Estimated by a model fitted to DFT

* Pd(001) coating on B-terminated aluminium diboride-type ScB2(0001): ML-r2SCAN+rVV10 (remark: this method has passed no lab check, and failed one on pairs that react) work of separation W_sep 4.89 J/m²
* Fm-3m Pt(110) on Pbam Bi2Al4O9(010): ML-r2SCAN+rVV10 (remark: this method failed a lab check: work of separation) work of separation W_sep 1.11 J/m²
* P-3m1 NiTe2(0001) on P4/mmm NbRu(110): ML-r2SCAN+rVV10 work of separation W_sep 2.52 J/m²
* R-3m Sb(0001)/Pm-3m TiRe(100) stack: ML-r2SCAN+rVV10 work of separation W_sep 2.67 J/m²
* Rh(001) coating on TiSi2(010) (C54 type): ML-r2SCAN+rVV10 (remark: this method has passed no lab check, and failed one on pairs that react) work of separation W_sep 5.27 J/m²
* P6/mmm HfB2(10-11)/P4_2/mnm RuO2(100) stack: ML-r2SCAN+rVV10 work of separation W_sep 3.9 J/m²
* P63/mmc Ti2AlC(0001) on F-43m NdPdBi(110): ML-r2SCAN+rVV10 (remark: this method failed a lab check: work of separation) work of separation W_sep 2.76 J/m²
* Pm-3m YbIn(100)/P-31m SrSb2O6(10-12) stack: ML-r2SCAN+rVV10 (remark: this method failed a lab check: work of separation) work of separation W_sep 2.69 J/m²
* R-3m Y2C(0001)/R-3m RbErS2(0001) stack: ML-r2SCAN+rVV10 (remark: this method failed a lab check: work of separation) work of separation W_sep 0.2 J/m²
* CuAu(101) coating on Pd-terminated delafossite-type PdCoO2(0001): ML-r2SCAN+rVV10 (remark: this method has passed no lab check, and failed one on pairs that react) work of separation W_sep 3.7 J/m²
* Pm-3m ZrRh3(100)/I4/mmm Ba3In2O6(001) stack: ML-r2SCAN+rVV10 (remark: this method failed a lab check: work of separation) work of separation W_sep 1.68 J/m²
* C2/c LuNbO4(110)/P-3m1 Nd2O2Se(01-11) stack: ML-r2SCAN+rVV10 work of separation W_sep 1.11 J/m²
* Pm-3m TiTc(100) on Pnma YScO3(100): ML-r2SCAN+rVV10 (remark: this method failed a lab check: work of separation) work of separation W_sep 2.17 J/m²
* I41/amd YSi2(001) on Pm-3m TlCl(100): ML-r2SCAN+rVV10 (remark: this method failed a lab check: work of separation) work of separation W_sep 0.42 J/m²
* Cmcm ZrSi2(010) on I4/m Zr5Te4(100): ML-r2SCAN+rVV10 work of separation W_sep 1.18 J/m²
* Fm-3m Rh2P(111)/C2/m Y2Si2O7(110) stack: ML-r2SCAN+rVV10 (remark: this method failed a lab check: work of separation) work of separation W_sep 0.98 J/m²